Ba$_3$Pd$_4$Ge$_4$ [Immm]; ML-r2SCAN; DOS at E$_F$ with SOC: 0.525 per eV per atom